These calculated values have been blurred a little, so none is exact

C (Fd-3m), Ti migration by the interstitial mechanism, diamond-cubic, charge 0
functional: approximate HSE06
barrier to long-range migration in three dimensions: 1.19 eV

bulk 2H-WSe$_2$, N hopping between interstitial positions, q = 0, unpaired electrons: 1
functional: approximate r2SCAN
migration energy for two-dimensional diffusion in the (0 0 1) plane: 1.87 eV

fluorite-type CaF$_2$, As hopping between interstitial positions, q = +3
functional: approximate r2SCAN
remark: 3 of the search's elastic bands or relaxations gave no result, which could hide a lower path; r2SCAN's barrier changed by -0.37 eV from the smaller supercell to the larger, so it may not be converged in the cell's size; The lowest form's or the saddle's largest moves, in the smaller cell and then in HSE06, add up to over 0.8 Å, so HSE06's value is less sure
barrier to long-range migration in three dimensions: 2.49 eV

Y2O3 (Ia-3), Fe migration by the vacancy mechanism, bixbyite, on Y's site, paired with a vacancy of Y, charge -3, unpaired electrons: 5
functional: approximate r2SCAN
barrier to long-range migration in three dimensions: 1.88 eV

zircon-type ZrSiO$_4$, Ti hopping between interstitial positions, q = +4
functional: approximate r2SCAN
remark: In r2SCAN a form with the displaced host atom further from the guest, or the host further rearranged, lies up to 0.6 eV below the lowest compact form
[0 0 1] migration barrier: 0.51 eV

Ni, diffusion of the W$_{\mathrm{Ni}}$-V$_{\mathrm{Ni}}$ complex
functional: approximate r2SCAN
barrier to long-range migration in three dimensions: 1.74 eV

bulk 2H-WS$_2$, Cr hopping between interstitial positions, q = +1, unpaired electrons: 5
functional: approximate HSE06
migration energy for two-dimensional diffusion in the (0 0 1) plane: 0.4 eV

cuprite Cu$_2$O, Pd hopping between interstitial positions, q = 0
functional: approximate r2SCAN
barrier to long-range migration in three dimensions: 0.1 eV

α-quartz SiO$_2$, Ga hopping between interstitial positions, q = +1
functional: approximate r2SCAN
[0 0 1] migration barrier: 0.12 eV

Mo, diffusion of the Ti$_{\mathrm{Mo}}$-V$_{\mathrm{Mo}}$ complex
functional: approximate r2SCAN
barrier to long-range migration in three dimensions: 1.39 eV

monoclinic HfO$_2$, Fe hopping between interstitial positions, q = 0, unpaired electrons: 2
functional: approximate r2SCAN
migration energy for two-dimensional diffusion in the (1 0 0) plane: 2.11 eV

β-Ga$_2$O$_3$, Pd hopping between interstitial positions, q = +2
functional: approximate r2SCAN
[0 1 0] migration barrier: 0.68 eV

GaSb, Mg hopping between interstitial positions, q = +2
functional: approximate r2SCAN
barrier to long-range migration in three dimensions: 1.08 eV